However they are worded, all statements below give machine-learned estimates of the named method's results, not calculations or measurements. Some random noise has been added.

We consider the Ta_i defect sitting between the CuSe2 (relaxed from COD 4105298) film and the Si(001) surface (remark: an idealized interface), for which the estimated r²SCAN best-site segregation energy is -2.6 eV.
For a system consisting of the vacancy-centred InV cluster in diamond cubic Si (Fd-3m, #227) after capturing the Ru interstitial, the estimated HSE06 sequential binding energy (energy with which the preformed neutral cluster holds one further neutral interstitial) is 3.0 eV.
Based on estimated r²SCAN, the best-site segregation energy for Sb occupying one Si site at the WP2/Si(111) interface (remark: an idealized interface) is estimated at about -0.9 eV.
For chromium in an interstitial position paired with ruthenium incorporated on the gallium sublattice (Cr_i–Ru_Ga) in wurtzite GaN (P63mc), the binding energy Eb for neutral pair from neutral constituents (> 0 is attractive) expected from estimated HSE06 is about 2.2 eV.
As for the (Ptᵢ–V_{Ge}) defect complex in α-germanium, the binding energy of the complex for neutral defects (positive = bound) with estimated HSE06 comes out at about 3.5 eV.
According to estimated HSE06, the pair binding energy (energy cost of separating the pair) for neutral pair from neutral constituents for a defect pair of Co at the Si position and Hf at an interstitial site in zinc blende SiGe (chemically ordered alloy) equals 2.3 eV.
System: a complex of the Co interstitial and Nb replacing Sn in α-tin monoxide; functional: estimated HSE06; E<sub>b</sub> for neutral pair from neutral constituents (energy released on pairing): about 1.2 eV.
Next is one Ru atom in an interstitial position at the interface that Si(110) forms with Pb (fcc) (remark: an idealized interface), where estimated r²SCAN puts the interface segregation energy (referenced to the dopant inside the semiconductor, negative if the best interface site attracts it) at about -1.0 eV.
System: Au(111) bonded to TaSi2(11-21) with B at a coverage of 1/4 ML in between (remark: this method has passed no lab check, and failed one on pairs that react); functional: estimated r2SCAN+rVV10; interfacial work of separation: 2.5 J m-2.
The estimated HSE06 prediction for the total cluster binding energy of a cluster of three As and one Si substituted next to a vacancy in diamond-cubic Ge (remark: all defects neutral) is 4.4 eV.
For a layer of Au(111) on a substrate of NiSi2(110) with a sheet density of 8.6e14 B atoms per cm² sandwiched between them (remark: not checked against measurements), the estimated r²SCAN relaxed work of separation (cost per unit area of detaching the film, with the impurity on the more favourable face) is about 1.3 J m-2.
Using estimated HSE06, we find that the binding energy of the complex (neutral defects, > 0 is attractive) for a complex of a Te atom occupying a S lattice site and an Y atom occupying a Zn lattice site in zinc-blende ZnS is 0.12 eV.
At the estimated r²SCAN level, the minimum segregation energy (interface minus semiconductor interior, at the most favourable site) for an extra Ru atom between lattice sites in the interfacial region of BaSi6 (relaxed from COD 8103027)/Si(001) (remark: an idealized interface) is -1.2 eV.
Applied to Zn on Si's site next to interstitial Cu in 3C-SiC (F-43m), estimated HSE06 gives the E_bind (positive = bound) for neutral defects as about 2.7 eV.
The estimated r²SCAN work of separation after relaxation for an overlayer of Sb(0001) on NiGe(011) with Cr at a dose of 1.3e15 cm^-2 at the buried interface (remark: not checked against measurements) is 1.4 J m-2.
